Q: What does ML-GGA-PBEsol give for Bi8 Hg1 La4 Pb3 (#189)?
A: The elastic shear modulus is 16.2 GPa.

Q: What does ML-r²SCAN give for Mg1 Mn4 O5 (#11)?
A: The ion-clamped dielectric constant (r²SCAN) is 4.62.

Q: What does ML-r²SCAN+rVV10 give for the NiSi(011) [Pnma]/LuVO4(100) [I41/amd] interface (remark: this method failed a lab check)?
A: The interfacial work of separation is 1.14 J/m².

Q: What does ML-r²SCAN give for a neutral vacancy on the N sublattice in Mg1 N4 Ti3 (#221) (N-rich)?
A: The defect formation energy is 3.05 eV.

Task: estimate the ML-r²SCAN+rVV10 result for melt-quenched amorphous HfWOx (Hf:W = 87:13) (remark: a learned potential made the glass).
Answer: energy of formation -3.45 eV per atom

Task: estimate the ML-r²SCAN result for Cd2 Nb1 O6 Sc1 (#146).
Answer: isotopically pure average lattice thermal conductivity at 300 K (r2SCAN, BTE) 4.0 W/mK

Q: What does ML-r²SCAN+U give for F21 In3 Ni4 Ti1 (#4)?
A: The E_f is -2.75 eV per atom.

Task: estimate the ML-HSE06 on a learned potential's paths result for Cd_i migration in As8 Cd5 Sn4 (#55) (ion charge: 2, path: the easiest).
Answer: diffusion barrier 0.49 eV

Q: What does ML-r²SCAN give for a neutral vacancy on the Al sublattice in Al1 Ni2 Si2 (#139) (Al-rich)?
A: The defect formation energy is 1.52 eV.

Q: What does ML-r²SCAN give for SrCaB2O5 (P21/c)?
A: The me* is 0.55 m_0.

Task: estimate the ML-r²SCAN+rVV10 result for Na1 Nd1 Se2 (#166) (remark: 4f levels left out).
Answer: predicted bandgap 2.09 eV

Q: What does ML-HSE give for melt-quenched amorphous Si–As–Se (12 at.% Si, 16 at.% As and 72 at.% Se) (remark: a learned potential made the glass)?
A: The predicted electronic gap not counting tail states is 2.42 eV.

Q: What does an ML model of the study of a defect (r²SCAN, against HSE06's band edges) give for the Al interstitial in lanthanum gallium garnet (#230) (remark: further charges may be stable)?
A: The formation energy of the defect with the Fermi level at mid-gap, under growth conditions that favour it is 1.08 eV.

Q: What does ML-r²SCAN+rVV10 give for Cl2 H3 Rb5 (#2)?
A: The me* is 0.74 m_0.

Task: estimate the ML-r²SCAN result for the Ni1 Ru3 (10-12) surface (#194).
Answer: work function φ 4.76 eV

Task: estimate the ML-HSE06 + SOC result for the SiSn (Sn content 12.5%)/SiGe (Ge content 84.375%) interface, pseudomorphic on Ge(001) (remark: this method failed a lab check).
Answer: VBO (Si0.875Sn0.125 − Si0.15625Ge0.84375) -0.30 eV

Q: What does ML-r²SCAN give for Cu2 Pd9 Ta1 (#87)?
A: The E_f is -0.24 eV per atom.

Q: What does ML-r²SCAN+rVV10 give for melt-quenched amorphous Hf–In–Se–S (31 at.% Hf, 15 at.% In, 35 at.% Se and 19 at.% S) (remark: a learned potential made the glass)?
A: The energy of formation is -1.20 eV per atom.

Q: What does ML-r²SCAN give for Cu3 In3 S11 Sc2 Si1 (#1) (at 300 K)?
A: The phonon thermal conductivity of the isotopically pure crystal is 1.78 W/mK.

Q: What does an ML model of a dielectric-dependent hybrid + SOC give for the NaTaO3/PbHf0.25Ti0.75O3 interface, pseudomorphic on BiScO3(001) (remark: this method failed a lab check)?
A: The CBO (PbHf0.25Ti0.75O3 − NaTaO3) is -0.53 eV.

Task: estimate the ML-r²SCAN on a learned potential's paths result for S_i migration in ordered In0.75Ga0.25Se0.5S0.5 (#63) (ion charge: 2, path: the easiest).
Answer: diffusion barrier 0.92 eV

Q: What does ML-r²SCAN give for paired V-on-Mn and Mn-on-V antisites in Ge1 Mn1 V1 (#139) (charge: 0)?
A: The energy required to interchange two atoms on nearby lattice sites is 0.58 eV.

Task: estimate the ML-r²SCAN+rVV10 result for monolayer SnO on IrO2(110).
Answer: unrelaxed W_sep 2.11 J/m²

Q: What does ML-r²SCAN give for Ba2Ni(H2P2O7)2·2H2O (#2) (remark: without LO-TO splitting)?
A: The highest Γ-point phonon frequency is 3512 cm-1.

Task: estimate the ML-r²SCAN+rVV10 result for monolayer h-BN on CoSi2(110).
Answer: unrelaxed W_sep 0.32 J/m²

Task: estimate the ML-HSE result for C8H8Sn4S (#2).
Answer: predicted bandgap 2.46 eV

Task: estimate the ML-r²SCAN with HSE06 band edges result for an I atom occupying a S lattice site in Be1 Mg1 S2 (#122) (in the growth that favours it most) (remark: further charges may be stable).
Answer: ΔHf (EF = E_VBM + Eg/2) 0.96 eV

Q: What does ML-r²SCAN give for Ge7 Pt12 Sr2 (#174)?
A: The E_f is -0.61 eV per atom.

Q: What does ML-r²SCAN+rVV10 give for Ca2 K1 N6 Sb2 Sc1 (#12)?
A: The predicted bandgap is 2.14 eV.

Task: estimate the ML-r²SCAN result for ScIn4N5 (Cmc21).
Answer: isotopically pure average lattice thermal conductivity at 300 K (r2SCAN, BTE) 47 W/mK

Task: estimate the ML-r²SCAN result for the (211) surface of ZnGa2SiP4 (Pmn21).
Answer: surface energy per unit area 0.91 J/m²

Task: estimate the ML-r²SCAN+rVV10 result for melt-quenched amorphous Na0.65Mg0.35Ox (remark: a learned potential made the glass).
Answer: elastic modulus (E) 55 GPa